Estimates for ideal, clean interfaces

aluminum fluoride (01$\bar{1}$2)/sodium hydride (100) stack by estimated r2SCAN+rVV10 -> work of separation 0.38 J/m²
Zr$_2$InN(0001)/TiRe(100) stack by estimated r2SCAN+rVV10 -> work of separation 4.92 J/m²
LiPb(10$\bar{1}$1)/tantalum phosphide (001) stack by estimated r2SCAN+rVV10 -> work of separation 2.58 J/m²
Fm-3m Al(110) on I4/mcm KN3(001) by estimated r2SCAN+rVV10 (remark: this method failed a lab check: work of separation) -> work of separation 0.32 J/m²
YbPd(111)/titanium digermanide (001) stack by estimated r2SCAN+rVV10 -> work of separation 2.75 J/m²
Sb(0001) on IrO2(101) (rutile structure) by estimated r2SCAN+rVV10 (remark: this method has passed no lab check, and failed one on pairs that react) -> work of separation 1.05 J/m²
Ti$_3$InN(100)/SrTiN$_2$(001) stack by estimated r2SCAN+rVV10 (remark: this method failed a lab check: work of separation) -> work of separation 1.53 J/m²
V(110) on Ga2O3(0001) (corundum structure) by estimated r2SCAN+rVV10 (remark: this method failed a lab check: a work of adhesion's change between two substrates) -> work of separation 2.47 J/m²
Y(0001) on Nb2C(01−11) (anti-CdI2 structure) by estimated r2SCAN+rVV10 (remark: this method has passed no lab check, and failed one on pairs that react) -> work of separation 2.97 J/m²
scandium tantalate (010)/Rb$_2$PtC$_2$(11$\bar{2}$0) stack by estimated r2SCAN+rVV10 -> work of separation 0.85 J/m²
ErMg(100)/LiC(011) stack by estimated r2SCAN+rVV10 (remark: this method failed a lab check: work of separation) -> work of separation 1.34 J/m²
RbSmS$_2$(0001)/SnSb$_2$Te$_4$(0001) stack by estimated r2SCAN+rVV10 -> work of separation 0.27 J/m²
Immm V3B4(001) on P4/nmm BaHCl(001) by estimated r2SCAN+rVV10 (remark: this method failed a lab check: work of separation) -> work of separation 0.69 J/m²
AgMg(110) on Ni2B(101) (CuAl2 structure) by estimated r2SCAN+rVV10 (remark: this method has passed no lab check, and failed one on pairs that react) -> work of separation 2.96 J/m²
Pnma P2O5(100) on Ia-3 Sc2O3(110) by estimated r2SCAN+rVV10 -> work of separation 0.61 J/m²
SrZn$_2$As$_2$(10$\bar{1}$1)/barium ditelluride (112) stack by estimated r2SCAN+rVV10 -> work of separation 0.53 J/m²
Fm-3m Li2Te(111) on F-43m ZnSe(100) by estimated r2SCAN+rVV10 -> work of separation 0.61 J/m²
tantalum dioxide (110)/Co$_2$FeAl(100) stack by estimated r2SCAN+rVV10 -> work of separation 2.14 J/m²
Ag(001) on VSi-ended V3Si(001) (A15 structure) by estimated r2SCAN+rVV10 (remark: this method has passed no lab check, and failed one on pairs that react) -> work of separation 2.58 J/m²
Ir$_3$Si(101)/yttrium disilicate (110) stack by estimated r2SCAN+rVV10 (remark: this method failed a lab check: work of separation) -> work of separation 1.22 J/m²
potassium sulfide (110)/ferroelectric orthorhombic hafnium oxide (100) stack by estimated r2SCAN+rVV10 -> work of separation 0.88 J/m²
Pm-3m MgAg(100) on Pn-3m SiC2N4(100) by estimated r2SCAN+rVV10 (remark: this method failed a lab check: work of separation) -> work of separation 1.58 J/m²
diniobium carbide (011)/BaAg$_5$(10$\bar{1}$0) stack by estimated r2SCAN+rVV10 -> work of separation 2.08 J/m²
niobium diarsenide (001)/Ge$_2$ON$_2$(010) stack by estimated r2SCAN+rVV10 (remark: this method failed a lab check: work of separation) -> work of separation 2.75 J/m²
Ta$_5$Ge$_3$(110)/tellurium trioxide (01$\bar{1}$2) stack by estimated r2SCAN+rVV10 (remark: this method failed a lab check: work of separation) -> work of separation 5.06 J/m²
diiridium phosphide (100)/Zr$_5$Si$_3$(10$\bar{1}$0) stack by estimated r2SCAN+rVV10 -> work of separation 6.01 J/m²
niobium carbide (100)/Ba$_4$As$_2$O(001) stack by estimated r2SCAN+rVV10 (remark: this method failed a lab check: work of separation) -> work of separation 0.77 J/m²
La(111) on MoB2(10−14) (rhombohedral MoB2 structure) by estimated r2SCAN+rVV10 (remark: this method has passed no lab check, and failed one on pairs that react) -> work of separation 3.19 J/m²
Hf$_3$AlN(001)/NdCd(110) stack by estimated r2SCAN+rVV10 -> work of separation 2.53 J/m²
cadmium silicon arsenide (110)/calcium magnesium nitride (10$\bar{1}$1) stack by estimated r2SCAN+rVV10 -> work of separation 0.85 J/m²
hafnium diboride (0001)/KLaO$_2$(10$\bar{1}$4) stack by estimated r2SCAN+rVV10 (remark: this method failed a lab check: work of separation) -> work of separation 0.95 J/m²
Ba$_4$Ta$_2$O$_9$(10$\bar{1}$2)/InGaSb$_2$(001) [zincblende (100)] stack by estimated r2SCAN+rVV10 -> work of separation 0.77 J/m²